BrCl8NaTi2 (space group P-4, #81) by ML-r2SCAN+U+rVV10 → modulus of rigidity 6 GPa
CaLa2Sb4Y (space group P2/m, #10) by ML-r2SCAN meta-GGA → modulus of rigidity 23 GPa
Al6BaIn4 (space group P-6m2, #187) by ML-r2SCAN meta-GGA → modulus of rigidity 16 GPa
C2CdTi3 (space group R-3, #148) by ML-r2SCAN meta-GGA → modulus of rigidity 84 GPa
Cu4GeNi (space group P4/nmm, #129) by ML-r2SCAN meta-GGA → modulus of rigidity 49 GPa
Ir2LaMg2 (space group I4/mmm, #139) by ML-r2SCAN meta-GGA → modulus of rigidity 32 GPa
CuHfHgLiO4 (space group P2/c, #13) by ML-r2SCAN meta-GGA → modulus of rigidity 27 GPa
As2MgZn (space group P2_1/c, #14) by ML-r2SCAN+rVV10 → modulus of rigidity 33 GPa
MnMoPd4Sc16 (space group C2/m, #12) by ML-r2SCAN meta-GGA → modulus of rigidity 30 GPa
InMgSi (space group Pnma, #62) by ML-GGA-PBEsol → modulus of rigidity 18 GPa
BeGa2N6SnSr4 (space group P1, #1) by ML-r2SCAN+rVV10 → modulus of rigidity 48 GPa
Cu3Zn3Ge4 (space group Im-3m) by ML-r2SCAN meta-GGA → modulus of rigidity 20 GPa
Ba2Cu2In4La2Si3Zn (space group Pmn2_1, #31) by ML-DFT-LDA → modulus of rigidity 36 GPa
FeO6Si2Sn (space group R-3, #148) by ML-r2SCAN meta-GGA → modulus of rigidity 40 GPa
Ac4AsCl2F2H2Sb (space group P-3m1, #164) by ML-r2SCAN meta-GGA → modulus of rigidity 27 GPa
CoGe2Pt (space group R3, #146) by ML-r2SCAN meta-GGA → modulus of rigidity 66 GPa
Ba4Cr7MoO32Sr4 (space group P1, #1) by ML-r2SCAN meta-GGA → modulus of rigidity 23 GPa
Ga11Hf19Ta25 (space group Fmm2, #42) by ML-r2SCAN meta-GGA → modulus of rigidity 67 GPa
NiHPO3·H2O (space group Cc, #9) by ML-r2SCAN+U+rVV10 → modulus of rigidity 26 GPa
La6Mg23Si (space group Fm-3m, #225) by ML-r2SCAN meta-GGA → modulus of rigidity 23 GPa
C16O48TaZn15 (space group R32, #155) by ML-r2SCAN meta-GGA → modulus of rigidity 46 GPa
FeIr8NbRu8 (space group I4/mmm, #139) by ML-r2SCAN meta-GGA → modulus of rigidity 200 GPa
In2MoO6Ta2 (space group Ima2, #46) by ML-r2SCAN+rVV10 → modulus of rigidity 59 GPa
Cu4LaY3 (space group P4/mmm, #123) by ML-r2SCAN meta-GGA → modulus of rigidity 31 GPa
MnRuTa2 (space group F-43m, #216) by ML-r2SCAN+rVV10 → modulus of rigidity 95 GPa
Fe2PtB2 (space group Cmcm) by ML-r2SCAN meta-GGA → modulus of rigidity 93 GPa
Y7V8AsO32 (space group I-4) by ML-r2SCAN meta-GGA → modulus of rigidity 54 GPa
RaSe2Zn (space group Cmcm, #63) by ML-r2SCAN meta-GGA → modulus of rigidity 20 GPa
Au2Pb2Pd (space group C2/c, #15) by ML-r2SCAN meta-GGA → modulus of rigidity 15 GPa
AlIr6Rh4Sc5Ti4 (space group P4/mmm, #123) by ML-r2SCAN meta-GGA → modulus of rigidity 84 GPa
NbOsSb (space group P-1, #2) by ML-r2SCAN meta-GGA → modulus of rigidity 70 GPa
BaNb2O6 (space group C2/m) by ML-r2SCAN meta-GGA → modulus of rigidity 38 GPa